# Surrogate-model predictions for materials that may not exist (not first-principles results)

ML-r2SCAN predicts that Ir9As6OS2 [Amm2] has a shear modulus of 66 GPa.
ML-r2SCAN gives Y2Mg2IrRh5 [No. 215] a shear modulus of 55 GPa.
ML-r2SCAN gives Mg2Fe6B12IrAu3 [No. 187] a shear modulus of 103 GPa.
ML-r2SCAN gives NiSiP2 [No. 115] a shear modulus of 47.0 GPa.
ML-r2SCAN gives Ni6Mg2N [No. 123] a shear modulus of 71 GPa.
ML-r2SCAN predicts that Ga3Co2Ni4Ge6 [No. 189] has a shear modulus of 69 GPa.
ML-r2SCAN gives Ta5Nb8BRu4 [No. 2] a shear modulus of 97 GPa.
ML-r2SCAN predicts that VPd6Zn [P4/mmm] has a shear modulus of 63 GPa.
ML-r2SCAN+rVV10 gives BaLa2PdPt2 [No. 26] a shear modulus of 19.1 GPa.
ML-r2SCAN+rVV10 predicts that Sr3CaAl16Co4 [No. 63] has a shear modulus of 61 GPa.
ML-r2SCAN gives Sr2MgPd2Zn [No. 72] a shear modulus of 18.1 GPa.
ML-r2SCAN gives Sc2In5Cu2Ag5 [No. 53] a shear modulus of 34.1 GPa.
ML-r2SCAN+rVV10 predicts that Sr8Sn3N2 [No. 15] has a shear modulus of 21.2 GPa.
ML-r2SCAN+rVV10 gives Bi2SiSe5 [No. 166] a shear modulus of 15.9 GPa.
ML-PBEsol predicts that In3Sb [Cmcm] has a shear modulus of 11.4 GPa.
ML-PBEsol gives Sr3Al2Zn [Fmmm] a shear modulus of 17.3 GPa.
ML-r2SCAN gives Pa3Co2Ge7 [No. 22] a shear modulus of 66 GPa.
ML-r2SCAN gives MnFeSnRh9 [No. 123] a shear modulus of 111 GPa.
ML-r2SCAN predicts that ZrTi2O5 [No. 63] has a shear modulus of 64 GPa.
ML-r2SCAN predicts that Fe9As12Pd2Au [No. 7] has a shear modulus of 52 GPa.
ML-r2SCAN predicts that Ti3Cu4Al2 [No. 164] has a shear modulus of 62 GPa.
ML-r2SCAN predicts that Sr3Ca2Si2N6 [C2/m] has a shear modulus of 46.8 GPa.
ML-r2SCAN predicts that LaPt2As2 [P4/nmm] has a shear modulus of 38.0 GPa.
ML-r2SCAN gives Ni3InC [No. 123] a shear modulus of 68 GPa.
ML-r2SCAN gives Hf5TaSi4 [No. 83] a shear modulus of 113 GPa.
ML-r2SCAN gives Y3Ni2B2N3 [No. 139] a shear modulus of 116 GPa.
ML-r2SCAN gives Y4GeN [No. 166] a shear modulus of 34.7 GPa.
ML-r2SCAN predicts that PmHfMnCu [Imm2] has a shear modulus of 35.9 GPa.
ML-r2SCAN predicts that NiHfS3 [No. 166] has a shear modulus of 24.5 GPa.
ML-r2SCAN+D4 predicts that Tm3Hf3S4O2 [No. 91] has a shear modulus of 71 GPa.
ML-r2SCAN gives HoAsO4 [No. 141] a shear modulus of 62 GPa.
ML-r2SCAN gives Sr5CoAg4 [No. 123] a shear modulus of 16.4 GPa.